Learned estimates of DFT results for known or invented materials (not first-principles results).

Au1 Ge8 Mo1 Pa1 Sc10 (space group #99) by ML-PBEsol, from the Fermi surface => ⟨ω_p⟩ 2.2 eV
Co4Al2O9 (space group P-3c1) by ML-r2SCAN meta-GGA => total (electronic + ionic) dielectric constant 11
Hf1 Ni6 Ta1 (space group #123) by ML-r2SCAN meta-GGA => K_0 221 GPa
Te4 Y2 Zr1(101) surface (space group #92) by ML-r2SCAN+rVV10 => work function Φ 3.9 eV
Be1 Cu2 Ge1 Te4 (space group #82) by ML-r2SCAN+rVV10 => elastic shear modulus 31 GPa
LuZr12C8O8 (space group C222) by ML-r2SCAN+rVV10 => E_form -2.2 eV/atom
film of GdB6 on AlSb(110) by ML-r2SCAN meta-GGA => interface energy E_int 1.0 J m⁻²
Ba1 F10 Ti2 (space group #15) by ML-r2SCAN meta-GGA => elastic shear modulus 21 GPa
glassy Ta-Al-Ti-O (cation ratio Ta:Al:Ti = 83:13:4) by ML-r2SCAN+rVV10 (remark: a learned potential made the glass) => material density 7.0 g/cm³
glassy hafnium silicon niobium aluminum oxide (Hf0.58Si0.15Nb0.14Al0.13O2.005) by ML-r2SCAN+rVV10 (remark: a learned potential made the glass) => material density 6.9 g/cm³
Ac1 Lu1 Te3 (space group #160) by ML-r2SCAN+rVV10 => Tr(κ_L)/3 of the isotopically pure material at room temperature (BTE, r2SCAN functional) 2.0 W m-1 K-1
amorphous Te48O52 by ML-r2SCAN with HSE06's shift (remark: a learned potential made the glass; this method failed a lab check) => predicted Tauc bandgap E_g 2.1 eV